Machine-learning estimates, not calculations

Formula; Functional; Remark; Work of separation [J/m²]
Au(111)/TaN-terminated Ta2N(−12−11) interface; surrogate r2SCAN+rVV10; this method has passed no lab check, and failed one on pairs that react; 3.11